# Estimates from a network trained on simulations for known or invented materials

crystal; space group; system; theory; result
Ti4PtS8; C2/m, #12; neutral vacant Ti site, Ti-rich; ML-DFT-r2SCAN; change in total magnetic moment 0.02 μB
Ti3VSe8; R-3m; -; ML-r2SCAN+rVV10; L* 64.2
PoSnS4; Cmmm; -; ML-DFT-HSE06; refractive index n 3.00
HgZn3Ca3S7; P3m1, #156; -; ML-r2SCAN+rVV10; E_coh with spin-orbit coupling 3.81 eV per atom
CsTlIn2Cl8; C2/c; -; ML-DFT-HSE06; estimated SOC-corrected band gap 4.53 eV
Sn4P2F12; P21/c, #14; -; ML-DD-r2SCANH; energy by which the lowest direct gap exceeds the band gap with the DD-r2SCANH functional 0.078 eV
Y2ScSb3; P4/mmm; -; ML-DFT-r2SCAN; elastic modulus c66 54.4 GPa
CaCoAg2F7; Imma, #74; -; ML-r2SCAN+U; density-of-states mass md* for holes 13.8 m0
Co8Pt4Ca; I4/mmm, #139; -; ML-DFT-r2SCAN; T_vis of a 10 nm film 21.0 %
Y4Rb9K3Si8O28; Pc, #7; -; ML-r2SCAN shifted to the HSE06 gap; ideal solar conversion efficiency of a 0.5 micron thick PV cell without phonon-assisted absorption 0.0 %
RbPd5S; P4/mmm, #123; -; ML-DFT-r2SCAN; ρ × λ (best axis) 17.4 ×10⁻¹⁶ Ω m²
BiCuCa2; Cmcm, #63; -; ML-DFT-r2SCAN; imaginary part of the interband dielectric function at 1 eV 10.7